formula, space group, system, functional, remark, result
Na2Ni(SiO3)2, #36, -, ML-hybrid DFT (HSE06), -, estimated energy band gap 5.17 eV
PbTi4(PO4)6, R-3, -, ML-DFT (r2SCAN), -, effective hole mass 9.0 m0
crystalline MoScC2 in contact with a-HfO2, -, -, ML-DFT (r2SCAN), a learned potential made the glass, work of separation with slabs frozen at the interface geometry 2.14 J/m²
amorphous B69Sc31 oxide, -, -, ML-r²SCAN+rVV10, a learned potential made the glass, formation energy E_f -2.95 eV per atom
Al4As2Se3, #9, -, ML-hybrid DFT (HSE06), -, high-frequency dielectric constant 6.41
CrCo, #51, -, ML-DFT (r2SCAN), -, average linear thermal expansion coefficient at 300 K 12.3 10⁻⁶/K
rhombohedral MoS2(0001)/TbAs(100) interface, -, -, ML-r²SCAN+rVV10, this method failed a lab check, work of separation W_sep 0.47 J/m²
Ca2Mn2C3(310) surface, #12, -, ML-DFT (r2SCAN), -, surface energy γ 1.19 J/m²
Li2Cd3Te4, #9, temperature: 300, ML-r²SCAN+rVV10, -, "average LTC at 300 K excluding isotope scattering, from r2SCAN Boltzmann transport calculations 2.78 W/(m K)"
crystalline NbPt in contact with a-SiO2, -, -, ML-DFT (r2SCAN), a learned potential made the glass, work of separation with slabs frozen at the interface geometry 1.90 J/m²
Au4Ge11Be, Amm2, -, ML-DFT (r2SCAN), -, compression modulus 81 GPa
Lu(BrO3)2·2H2O, #14, -, ML-r²SCAN+rVV10, -, effective hole mass 12.3 m0